ML estimates (not first-principles results):

Ir2Si on AlSb(110) was studied in ML-r2SCAN with HSE06 band edges (remark: this method failed a lab check), where its electron barrier equals 0.9 eV.